C17H11LaO2 in P21 by ML-r²SCAN+rVV10 shifted to the HSE06 gap => Abbe number 11
LiV3O6(TeO3)2 in P-1 by ML-r²SCAN shifted to the HSE06 gap => Abbe number 14